# Properties predicted by machine learning for real and hypothetical materials (not calculations)

With ML-r2SCAN+rVV10, we obtain for the barium gold arsenide Ba₂AuAs₃ [No. 69] an unscreened Drude ħω_p of 2.54 eV.

Calculations on the nickel iridium germanide NiIrGe₂ [No. 31] with ML-r2SCAN+rVV10 yield an unscreened Drude ħω_p of 3.68 eV.

With ML-r2SCAN, we obtain for the calcium thorium tantalum phosphide CaThTaP₂ [No. 119] an unscreened Drude ħω_p of 3.26 eV.

Calculations on BeNb7Ga7Fe7Cu7 [I4mm] with ML-r2SCAN yield an unscreened Drude ħω_p of 2.30 eV.

Calculations on Ag4Au3Ga [Pmm2] with ML-r2SCAN yield an unscreened Drude ħω_p of 6.94 eV.

With ML-r2SCAN, we obtain for the hafnium titanium tin carbide HfTiSnC [No. 164] an unscreened Drude ħω_p of 4.45 eV.

Calculations on ScCu₄Ga₂ intermetallic [No. 65] with ML-r2SCAN yield an unscreened Drude ħω_p of 6.19 eV.

Calculations on the barium molybdenum oxide Ba₂MoO₄ [No. 139] with ML-r2SCAN+rVV10 yield an unscreened Drude ħω_p of 2.36 eV.

With ML-r2SCAN, we obtain for Rh5Sn2Ag [Pbam] an unscreened Drude ħω_p of 3.21 eV.

With ML-r2SCAN+rVV10, we obtain for GeTeS [No. 12] an unscreened Drude ħω_p of 3.06 eV.

Calculations on Zn3Ni6Pd2Pt2 [C2/m] with ML-r2SCAN yield an unscreened Drude ħω_p of 4.49 eV.

Calculations on Sr₆RhIr intermetallic [No. 163] with ML-r2SCAN yield an unscreened Drude ħω_p of 1.98 eV.